Learned estimates of DFT results for real and hypothetical materials (not first-principles results)

[ML-DFT-r2SCAN] Cr2Sb2AuF2 (space group R3m, No. 160): plasma frequency = 3.66 eV
[ML-DFT-r2SCAN] Al2Fe9Ge4 (space group Cmce) (remark: without LO-TO splitting): top optical phonon = 361 cm-1
[ML-DFT-r2SCAN] silicon lanthanum yttrium oxynitride glass (Si0.72La0.23Y0.05O0.523N0.891) (remark: a learned potential made the glass): static dielectric constant = 13.1
[ML-r²SCAN+rVV10] C-terminated tungsten carbide-type MoC(0001) with a Na(110) overlayer (remark: this method failed a lab check): work of separation = 2.24 J/m²
[ML-DFT-r2SCAN] Re3Li on amorphous HfO2 (remark: a learned potential made the glass; this method failed a lab check): effective work function = 3.56 eV
[ML-DFT-r2SCAN] a-SiO2/a-HfO2 interface with Sm–C oxide interlayer (cation ratio 75:25) (remark: a learned potential made the glass; this method failed a lab check; the HfO2 is largely crystalline): threshold shift = -0.465 V
[ML-r²SCAN+rVV10] Te0.45Zr0.3Se0.25 glass (remark: a learned potential made the glass): Young's modulus = 31.0 GPa
[ML-r²SCAN+rVV10] La2ZnS4 (space group P21/m) (remark: without LO-TO splitting): top optical phonon = 363 cm-1
[ML-r²SCAN+rVV10] fluorite-type CdF2(110) with a RuAl(110) overlayer (remark: this method failed a lab check): work of separation = 1.39 J/m²
[ML-DFT-r2SCAN] PdAs2 (space group Cmce), (221) surface: surface energy = 0.79 J/m2
[ML-r²SCAN+rVV10] Ti(0001)/1L phosphorene contact: unrelaxed work of separation = 5.78 J/m²
[ML-r²SCAN+rVV10] Be3ZnIn2S7 (space group Pmmn), (001) surface: ionization energy = 6.40 eV
[ML-r²SCAN+rVV10] Ti2Ni3Bi3 (space group C2/m): plasma frequency = 2.76 eV
[ML-DFT-r2SCAN] SrMnO3 (space group C2/c, No. 15), point defect V_O⁰, oxygen chemical potential at its upper limit: defect formation energy = 2.85 eV
[ML-DFT-r2SCAN] Ba2Ga2O5 (space group Ima2, No. 46): static permittivity = 16.2
[ML-r²SCAN+rVV10 with HSE06 band edges] Os(0001) on PbF2(111) (fluorite structure): electron barrier = 2.59 eV
[ML-r²SCAN+U] Ni(YF4)F (110) (space group C2/c, No. 15): ionization energy = 8.19 eV
[ML-DFT-HSE06] Ba2CaAs2 (space group Cmc21), (010) surface, from the bulk band edges: ionization energy = 3.26 eV
[ML-r²SCAN with HSE06 band edges] ordered NaGaSe1.5S0.5 (space group C2, No. 5), point defect V_Ga (remark: further charges may be stable): transition level above valence band (+1/0) = 1.05 eV
[ML-DD-RSH-CAM] Sr3W2O9 (space group C2/c, No. 15), point defect H_i (remark: further charges may be stable): transition level above valence band (0/-1) = 5.14 eV
[ML-DFT-r2SCAN] Si0.58Sr0.22Ti0.15Ta0.05O1.8 glass (remark: a learned potential made the glass): estimated gap with tail states = 3.38 eV
[ML-DFT-PBEsol] La7Cu16B12Pt3 (space group Fmmm, No. 69): shear modulus = 60 GPa
[ML-r²SCAN with HSE06's shift] Ge0.45Se0.26Te0.21Si0.08 glass (remark: a learned potential made the glass; this method failed a lab check): estimated Tauc gap = 0.64 eV
[ML-r²SCAN with HSE06's shift] glassy Y0.66As0.34 (remark: a learned potential made the glass; this method failed a lab check): estimated Tauc gap = 2.48 eV
[ML-DFT-r2SCAN] a-SiO2/a-HfO2 interface with Zr–Tc oxide interlayer (cation ratio 75:25) (remark: a learned potential made the glass; this method failed a lab check; the HfO2 is largely crystalline): threshold shift = -0.213 V
[ML-r²SCAN+rVV10] Sr2CdIn3 (space group P3m1, No. 156): shear modulus = 27.7 GPa
[ML-r²SCAN+rVV10 with HSE06 band edges] Im-3m W(100) on Pm-3m Sr3BiN(110) (remark: this method failed a lab check): electron barrier = 0.23 eV
[ML-r²SCAN+U] Ti3Fe2Si2C3F35 (110) (space group P-4, No. 81), from the bulk band edges: ionization energy = 9.59 eV
[an ML model of the study of a defect (r²SCAN, against HSE06's band edges)] C22H32NiO4P2S4 (space group P-1, No. 2), point defect Cu_i (remark: further charges may be stable): defect's formation energy in mid-gap, under the growth that favours it = 1.74 eV
[an ML model of a learned potential] Ge0.38Se0.24Te0.23As0.09In0.06 glass: density = 5.06 g/cm³
[ML-DFT-HSE06] Cs3Mo4O4(AsO4)3 (space group P1): estimated band gap = 1.96 eV
[ML-DFT-r2SCAN] W0.88Ti0.12O2.88 glass (remark: a learned potential made the glass): static dielectric constant = 12.8